Values estimated by a neural network for real and hypothetical materials.

47.5SiO2-39.5MgO-10.7Al2O3-2.3Y2O3 glass (mol%) was studied in ML-hybrid DFT (HSE06) (remark: a learned potential made the glass), where its estimated Eg including tail states equals 5.4 eV.
Within ML-r²SCAN+D3, Ge17Si14Te42Se27 glass (remark: a learned potential made the glass) is found to have an estimated E_gap (excl. tail states) of 1.2 eV.
amorphous Ge15Ga8Se48S29 was studied in ML-hybrid DFT (HSE06) (remark: a learned potential made the glass), where its estimated E_gap (excl. tail states) equals 2.3 eV.
amorphous Ge55Sb19Se15S11 was studied in ML-hybrid DFT (HSE06) (remark: a learned potential made the glass), where its estimated E_gap (excl. tail states) equals 1.4 eV.
glassy Ta13.6Si12.3La7.3O60.7N6 was studied in ML-DFT (r2SCAN) (remark: a learned potential made the glass), where its estimated Eg including tail states equals 3.4 eV.
Within ML-DFT (r2SCAN), amorphous Si52Al43Y5 oxynitride with 22% N (remark: a learned potential made the glass) is found to have an estimated Eg including tail states of 3.7 eV.
amorphous Al52Ga29Y19 oxynitride with 39% N was studied in ML-hybrid DFT (HSE06) (remark: a learned potential made the glass), where its estimated Eg including tail states equals 3.6 eV.
amorphous Si63Sc27La10 oxynitride with 36% N was studied in ML-DFT (r2SCAN) (remark: a learned potential made the glass), where its estimated Eg including tail states equals 3.2 eV.
Ga17S3Se80 glass was studied in ML-hybrid DFT (HSE06) (remark: a learned potential made the glass), where its estimated E_gap (excl. tail states) equals 1.9 eV.
amorphous Si58Y42 oxynitride with 26% N was studied in ML-hybrid DFT (HSE06) (remark: a learned potential made the glass), where its estimated Eg including tail states equals 4.6 eV.
Within ML-hybrid DFT (HSE06), Si0.7Ta0.3O1.564N0.391 glass (remark: a learned potential made the glass) is found to have an estimated Eg including tail states of 3.6 eV.
37.9Al2O3-40SiO2-22.1MgO glass (mol%) was studied in ML-hybrid DFT (HSE06) (remark: a learned potential made the glass), where its estimated Eg including tail states equals 5.3 eV.
Within ML-hybrid DFT (HSE06), As48Sb14S38 glass (remark: a learned potential made the glass) is found to have an estimated E_gap (excl. tail states) of 2.0 eV.
amorphous Ge20Se64Ga16 was studied in ML-r²SCAN+D3 (remark: a learned potential made the glass), where its estimated E_gap (excl. tail states) equals 1.6 eV.
Within ML-hybrid DFT (HSE06), Ge10As30Ga16S44 glass (remark: a learned potential made the glass) is found to have an estimated E_gap (excl. tail states) of 2.2 eV.
Al0.6Mg0.4O1.097N0.136 glass was studied in ML-DFT (r2SCAN) (remark: a learned potential made the glass), where its estimated Eg including tail states equals 3.1 eV.